ML estimates (not first-principles results):

an ML model of a dielectric-dependent hybrid with spin–orbit coupling predicts that K0.5Ag0.5Ta0.75Nb0.25O3/YLuO3 on Ba0.5Pb0.5TiO3(001) (remark: this method failed a lab check) has an electron barrier from the first layer into the second of 3.38 eV.
an ML model of a dielectric-dependent hybrid with spin–orbit coupling gives the β-Al0.25In0.25Ga1.5O3/β-(YxSc1−x)2O3 (x = 0.75) heterojunction, pseudomorphic on β-Al0.5In0.25Ga1.25O3(001) (remark: this method failed a lab check) an electron barrier from the first layer into the second of 2.06 eV.